# Predictions of a model fitted to DFT for materials that may not exist

At the ML-r2SCAN+rVV10 level, CoPtTe₄ (space group P2/m, no. 10) shows a highest plasma frequency of 4.47 eV.

According to ML-DFT (r2SCAN), Nd₆Ag₂C (space group P2₁/c, no. 14) has a lowest plasma frequency of 1.50 eV.